Estimates for ideal, clean interfaces

{"compound": "orthorhombic SrSi₆N₈(100)/trigonal SrMg₂Bi₂(101̄1)", "method": "surrogate r2SCAN+rVV10", "ideal work of separation [J/m²]": 1.32}
{"compound": "rhombohedral TlErS₂(0001)/rhombohedral TlSbTe₂(0001)", "method": "surrogate r2SCAN+rVV10", "ideal work of separation [J/m²]": 0.34}
{"compound": "cubic GeTe(110)/trigonal SrMg₂Bi₂(0001)", "method": "surrogate r2SCAN+rVV10", "ideal work of separation [J/m²]": 0.59}
{"compound": "L12 NbRh₃(100)/hexagonal PtSb(101̄0)", "method": "surrogate r2SCAN+rVV10", "ideal work of separation [J/m²]": 2.91}
{"compound": "tetragonal Nb₅Te₄(100)/cubic ScPtSb(110)", "method": "surrogate r2SCAN+rVV10", "remark": "this method failed a lab check: work of separation", "ideal work of separation [J/m²]": 1}
{"compound": "fcc Pt(100)/orthorhombic Ba₅Sb₄(100)", "method": "surrogate r2SCAN+rVV10", "remark": "this method failed a lab check: work of separation", "ideal work of separation [J/m²]": 3.12}
{"compound": "trigonal SiTe₂(0001)/orthorhombic ZnSiN₂(100)", "method": "surrogate r2SCAN+rVV10", "remark": "this method failed a lab check: work of separation", "ideal work of separation [J/m²]": 0.58}
{"compound": "cubic RuAl(110)/cubic ZnSe₂(110)", "method": "surrogate r2SCAN+rVV10", "remark": "this method failed a lab check: work of separation", "ideal work of separation [J/m²]": 2.45}
{"compound": "P21/m MoTe2(001) on P63/mmc Cd(10-11)", "method": "surrogate r2SCAN+rVV10", "ideal work of separation [J/m²]": 0.76}
{"compound": "hexagonal CdS(112̄0)/cubic BaTe(100)", "method": "surrogate r2SCAN+rVV10", "ideal work of separation [J/m²]": 0.82}
{"compound": "rock-salt MgO(100)/cubic Mg₂Ge(110)", "method": "surrogate r2SCAN+rVV10", "ideal work of separation [J/m²]": 0.52}
{"compound": "bcc Ta(100)/TiSi₂(010) (Cmcm)", "method": "surrogate r2SCAN+rVV10", "ideal work of separation [J/m²]": 4.49}
{"compound": "hexagonal YGa₂(101̄1)/rhombohedral RbLuSe₂(0001)", "method": "surrogate r2SCAN+rVV10", "remark": "this method failed a lab check: work of separation", "ideal work of separation [J/m²]": 0.33}
{"compound": "orthorhombic Co₂Si(100)/orthorhombic NiGe(001)", "method": "surrogate r2SCAN+rVV10", "ideal work of separation [J/m²]": 3.64}
{"compound": "tetragonal Pd₄Se(110)/fcc Au(111)", "method": "surrogate r2SCAN+rVV10", "ideal work of separation [J/m²]": 2.65}
{"compound": "TaN(101̄0) (P6̄m2)/orthorhombic BaTiO₃(100)", "method": "surrogate r2SCAN+rVV10", "remark": "this method failed a lab check: work of separation", "ideal work of separation [J/m²]": 2.01}